Properties predicted by machine learning for materials that may not exist (not simulated directly):

With ML-r2SCAN+rVV10, we obtain for amorphous Si61Sr33Mg6 oxide (remark: a learned potential made the glass) an E$_{form}$ of -3.14 eV/atom. Calculations on Au on Te's site in MoTe2 (P-6m2) with ML-hybrid DFT (HSE06) (remark: further charges may be stable) yield a (+1/0) thermodynamic transition level above the valence band edge of 0.20 eV.